Surrogate-model predictions

hexagonal Hf5Si3(10-10)/hexagonal Ti2InN(0001) was studied in ML-predicted r2SCAN+rVV10, where its work of separation equals 4.5 J/m².
cubic Fe4N(111)/anti-ThCr2Si2-type Gd2BiO2(001) was studied in ML-predicted r2SCAN+rVV10, where its work of separation equals 3 J/m².
P63/mmc Ti2GaC(0001) on R-3c LaAlO3(10-14) was studied in ML-predicted r2SCAN+rVV10 (remark: this method failed a lab check: work of separation), where its work of separation equals 2.5 J/m².
perovskite Ti3AlC(110)/cubic ZnSe(100) was studied in ML-predicted r2SCAN+rVV10 (remark: this method failed a lab check: work of separation), where its work of separation equals 2.7 J/m².
Within ML-predicted r2SCAN+rVV10, α-V3S(110)/cubic LaZn(110) is found to have a work of separation of 2.3 J/m².
Within ML-predicted r2SCAN+rVV10, C15 NdMg2(111)/rhombohedral ZnTiO3(0001) (remark: this method failed a lab check: work of separation) is found to have a work of separation of 2.3 J/m².
Within ML-predicted r2SCAN+rVV10, cubic HfO2(111)/cubic GeTe(100) is found to have a work of separation of 0.4 J/m².
B2 TiRe(100)/tetragonal SnO2(100) was studied in ML-predicted r2SCAN+rVV10 (remark: this method failed a lab check: work of separation), where its work of separation equals 4.3 J/m².
P6/mmm VB2(10-12) on Fd-3m Ti2C(110) was studied in ML-predicted r2SCAN+rVV10, where its work of separation equals 4.2 J/m².
Within ML-predicted r2SCAN+rVV10, cubic DyH2(111)/γ-AgI(110) (remark: this method failed a lab check: work of separation) is found to have a work of separation of 0.8 J/m².
tetragonal CdSiAs2(101)/cubic Xe(100) was studied in ML-predicted r2SCAN+rVV10, where its work of separation equals 0.2 J/m².
tetragonal Hf3Ge(100)/MAX-phase Ti2AlN(0001) was studied in ML-predicted r2SCAN+rVV10, where its work of separation equals 3.8 J/m².